Estimates, from a fitted model

# ML-estimated bulk modulus B [GPa]; ML-estimated energy of formation [eV per atom]; ML-estimated thermal conductivity [W/(m K)]
Fe$_{2}$GeC, 169 -0.02 11.1
La2Pt2O7 [Fd-3m], 182 -2.19 5.3
Ag$_{3}$SmRb$_{3}$As$_{3}$, 34.0 -0.59 0.89
CoZnP$_{2}$HPbO$_{9}$, 77 -1.99 1.52
Sn$_{2}$Ca [R-3m], 39.5 -0.50 8.9
Fe2GaSi [P63/mmc], 181 -0.26 19.1
YbNi$_{2}$Ge, 131 -0.59 14.6
TaSe, 84 -0.67 11.0
SbCo$_{2}$, 144 -0.06 13.0
Br$_{12}$Mo, 8.9 -0.33 0.79
Na$_{4}$P$_{24}$, 21.9 -0.17 3.14
W$_{3}$Cu$_{3}$N, 271 0.02 11.3
InBS$_{3}$, 40.8 -0.62 2.24
MnLi$_{2}$Rb$_{3}$Br$_{7}$, 16.9 -1.80 0.62
SrTa$_{2}$·H$_{2}$O, 118 -1.15 19.5
Fe$_{4}$As$_{2}$O$_{9}$ [P-3c1], 107 -1.57 3.30
Pd$_{0.68}$Pt$_{0.32}$, 226 -0.02 67
Al$_{4}$Sn$_{2}$Pb, 56 0.01 12.9
V$_{3}$Si$_{7}$, 167 -0.37 17.6
Co$_{7}$C$_{3}$, 239 0.09 8.7
europium triiodide, 17.0 -1.50 0.95
Fe$_{5}$Ge$_{3}$O$_{12}$, 155 -1.76 5.2
PbSeS$_{3}$, 29.8 -0.22 0.77
Sr$_{2}$B, 21.9 -0.15 12.8